Neural-network predictions for materials that may not exist.

Within ML-DFT (PBEsol), the (301) surface of P9Au12C10N5 (I4/mmm) is found to have an E_vac − EF of 5.25 eV. Within ML-r2SCAN+rVV10, C4H11MgBBrN2 (P-1) is found to have a hole eff. mass of 7.1 m0. Within ML-r2SCAN+U, Cs2KNpBr6 (Fm-3m) is found to have a conduction-band effective mass of 11.2 m0. hexagonal BN(0001) contacted by monoclinic Ni3Sn4(20-1) was studied in ML-r2SCAN+rVV10 with HSE06 band edges (remark: this method failed a lab check), where its n-SBH equals 2.80 eV. SrO/La2O3-doped SiO2 glass (8.4 mol% SrO and 5.3 mol% La2O3) was studied in an ML model of a learned potential, where its dens. equals 2.80 g/cc. Within ML-r2SCAN+rVV10, La2O3-Al2O3-HfO2 glass (molar ratio 30.5:25.8:43.8) (remark: a learned potential made the glass) is found to have a formation energy relative to the pure elements of -3.60 eV atom⁻¹. Within ML-DFT (r2SCAN), NiZnSi3O8 (P-1, no. 2) is found to have an ε(0) of 5.66. Within ML-hybrid DFT (HSE06), InCrF6 (R-3, no. 148) is found to have a predicted band-gap energy of 5.25 eV. An O interstitial (O_i) in CaZn3O4 (Cm, no. 8) was studied in ML-hybrid DFT (HSE06) (remark: further charges may be stable), where its E(+/0) - E_VBM equals 0.82 eV. Within ML-r2SCAN+rVV10 with HSE06 band edges, rock salt-type KBr(110) covered by Cu(111) is found to have an n-SBH of 2.30 eV. amorphous Si94B6 oxynitride with 44% N was studied in ML-r2SCAN+rVV10 (remark: a learned potential made the glass), where its E-modulus equals 141 GPa. Within ML-DFT (r2SCAN), Tm2Mn7AlGe2N4 (R-3m, no. 166) is found to have an ωp of 1.83 eV. PtS2Br6 (P-1) was studied in ML-hybrid DFT (HSE06), where its predicted band-gap energy equals 2.39 eV. Within ML-DFT (r2SCAN), YSe2 (yttrium diselenide) (C2/m, no. 12) (remark: without LO-TO splitting) is found to have a highest Γ-point phonon frequency of 238 cm^-1. Cu2(SeO3)2·H2O (P21/c, no. 14) was studied in ML-hybrid DFT (HSE06), where its high-frequency dielectric constant equals 3.30. Mg9Zn5Ir6Pt10 (P31m, no. 157) was studied in ML-DFT (r2SCAN), where its ωp equals 4.36 eV.